Machine-learning estimates, not calculations

estimated r²SCAN+rVV10 predicts that Nb (110) on a bixbyite-type In2O3 (110) substrate (remark: this method failed a lab check: a work of adhesion's change between two substrates) has a work of separation of 3.29 J/m². estimated r²SCAN+rVV10 predicts that rock-salt TbAs (100) on a monoclinic Ni3Sn4 (001) substrate has a work of separation of 1.3 J/m². estimated r²SCAN+rVV10 predicts that C40 NbGe2 (10-10) on an orthorhombic Nb3B4 (101) substrate has a work of separation of 3.88 J/m². estimated r²SCAN+rVV10 predicts that rhombohedral Al4C3 (0001) on a trigonal CuScS2 (11-20) substrate has a work of separation of 0.99 J/m². estimated r²SCAN+rVV10 predicts that cubic SrMg (100) on a rhombohedral GeTe (11-20) substrate (remark: this method failed a lab check: work of separation) has a work of separation of 1.51 J/m². estimated r²SCAN+rVV10 gives Pnma Pt2Ge3(201) on Im-3m Li(100) a work of separation of 2.23 J/m². estimated r²SCAN+rVV10 predicts that C49 ZrSi2 (021) on an orthorhombic BaBr2 (100) substrate (remark: this method failed a lab check: work of separation) has a work of separation of 0.35 J/m². estimated r²SCAN+rVV10 predicts that cubic Cu3Au (111) on a hexagonal PbI2 (0001) substrate (remark: this method failed a lab check: work of separation) has a work of separation of 0.43 J/m². estimated r²SCAN+rVV10 predicts that cubic Mo3Si (100) on a hexagonal Ti (0001) substrate has a work of separation of 5.04 J/m². estimated r²SCAN+rVV10 gives cubic LaPb3 (110) on a cubic Fe (110) substrate a work of separation of 2.21 J/m². estimated r²SCAN+rVV10 predicts that tetragonal TiSb2 (101) on a hexagonal TiSe (10-10) substrate has a work of separation of 1.11 J/m². estimated r²SCAN+rVV10 predicts that W (110) on a ZrSi (210) substrate (remark: this method has passed no lab check, and failed one on pairs that react) has a work of separation of 4.05 J/m².